Predictions of a model fitted to DFT for real and hypothetical materials.

Calculations on scheelite-type HfGeO4 with ML-HSE06 hybrid DFT yield a predicted band gap of 6.23 eV.
Calculations on Cd(OH)Br (#1) with ML-r2SCAN+rVV10 yield a bulk modulus of 30.5 GPa.
Calculations on amorphous Hf62Si24Y14 oxide with ML-r2SCAN meta-GGA (remark: a learned potential made the glass) yield a static dielectric constant of 14.5.
Calculations on B0.5P0.5O1.22N0.52/GaN with ML-r2SCAN with hybrid band edges (remark: a learned potential made the glass; this method failed a lab check) yield an electron barrier of 4.32 eV.